Machine-learning estimates, not calculations

* beta-SiC, single Be atom replacing Si immediately neighbouring one B atom in place of a host Si atom: ML-estimated HSE06 Fermi-level-dependent binding energy at mid-gap -0.15 eV
* HfO2 (Pca21), extra O atom between lattice sites in the first coordination shell of one In atom in place of a host Hf atom: estimated HSE06 binding energy for E_F pinned at the conduction band's bottom -0.04 eV
* monoclinic ZrO2 (P21/c), nearest-neighbour pair of substitutional N on the O site and the Fe_Zr substitutional defect: surrogate HSE06 neutral-state association energy 1.68 eV
* α-Al2O3, Lu_Al-Mg_Al complex: estimated HSE06 binding energy (positive if they attract) (between neutral defects) 0.38 eV